ML-r2SCAN+rVV10 gives a-As–Sb–Se–S (9 at.% As, 46 at.% Sb, 20 at.% Se and 25 at.% S) (remark: a learned potential made the glass) a density of 4.94 g/cm³.

ML-r2SCAN+rVV10 predicts that a-ZnSiAlOx (Zn:Si:Al = 38:31:31) (remark: a learned potential made the glass) has a density of 3.55 g/cm³.

ML-r²SCAN gives amorphous Fe76Ge10B8Co6 (remark: a learned potential made the glass) a density of 7.64 g/cm³.

ML-r2SCAN+rVV10 predicts that amorphous Hf65Sr27W8 oxynitride with 13% N (remark: a learned potential made the glass) has a density of 7.80 g/cm³.

ML-r2SCAN+rVV10 predicts that amorphous zinc lead oxide (Zn0.95Pb0.05O) (remark: a learned potential made the glass) has a density of 5.75 g/cm³.

ML-r2SCAN+rVV10 predicts that a-Hf–Si–S (37 at.% Hf, 19 at.% Si and 44 at.% S) (remark: a learned potential made the glass) has a density of 7.82 g/cm³.

ML-r2SCAN+rVV10 predicts that a-SnBiInOx (Sn:Bi:In = 72:17:11) (remark: a learned potential made the glass) has a density of 6.93 g/cm³.

ML-r2SCAN+rVV10 predicts that amorphous Si55Sr33Li12 oxide (remark: a learned potential made the glass) has a density of 3.22 g/cm³.

ML-r2SCAN+rVV10 gives a-(In0.72Ga0.28)2O3 (remark: a learned potential made the glass) a density of 6.49 g/cm³.

ML-r2SCAN+rVV10 gives amorphous Zn53Sn24Al15Ga8 oxide (remark: a learned potential made the glass) a density of 5.55 g/cm³.

ML-r2SCAN+rVV10 predicts that a-ZnSiOx (Zn:Si = 59:41) (remark: a learned potential made the glass) has a density of 3.94 g/cm³.

ML-r²SCAN gives Co–Mo–Hf metallic glass (59 at.% Co, 25 at.% Mo and 16 at.% Hf) (remark: a learned potential made the glass) a density of 10.74 g/cm³.

ML-r2SCAN+rVV10 predicts that a-Zr-Al-O-N (cation ratio Zr:Al = 84:16, N/(N+O) = 0.74) (remark: a learned potential made the glass) has a density of 5.28 g/cm³.

ML-r2SCAN+rVV10 gives amorphous Si83Al12Mg5 oxide (remark: a learned potential made the glass) a density of 2.31 g/cm³.

ML-r2SCAN+rVV10 predicts that a-Al–Sn–Ge–As (45 at.% Al, 6 at.% Sn, 36 at.% Ge and 13 at.% As) (remark: a learned potential made the glass) has a density of 4.59 g/cm³.

ML-r2SCAN+rVV10 predicts that a-SiAlMgOx (Si:Al:Mg = 53:37:10) (remark: a learned potential made the glass) has a density of 2.58 g/cm³.

ML-r2SCAN+rVV10 predicts that a-GeSiTe (atomic ratio Ge:Si:Te = 20:30:50) (remark: a learned potential made the glass) has a density of 4.58 g/cm³.

ML-r2SCAN+rVV10 gives a-Ge–Si–Te (26 at.% Ge, 12 at.% Si and 62 at.% Te) (remark: a learned potential made the glass) a density of 5.01 g/cm³.

ML-r²SCAN gives amorphous Ni76Ta15Si9 (remark: a learned potential made the glass) a density of 10.56 g/cm³.

ML-r²SCAN gives Cu–Ti–B metallic glass (74 at.% Cu, 15 at.% Ti and 11 at.% B) (remark: a learned potential made the glass) a density of 7.74 g/cm³.

ML-r2SCAN+rVV10 predicts that amorphous Fe84Mg16 oxide (remark: a learned potential made the glass) has a density of 4.87 g/cm³.

ML-r2SCAN+rVV10 predicts that a-CaSiSrHfOx (Ca:Si:Sr:Hf = 61:21:10:8) (remark: a learned potential made the glass) has a density of 3.64 g/cm³.

ML-r2SCAN+rVV10 gives amorphous silicon zirconium tin oxide (Zr/(Si+Zr+Sn) = 0.33, Sn/(Si+Zr+Sn) = 0.16) (remark: a learned potential made the glass) a density of 3.84 g/cm³.

ML-r²SCAN predicts that Zr–Si–B metallic glass (84 at.% Zr, 6 at.% Si and 10 at.% B) (remark: a learned potential made the glass) has a density of 6.28 g/cm³.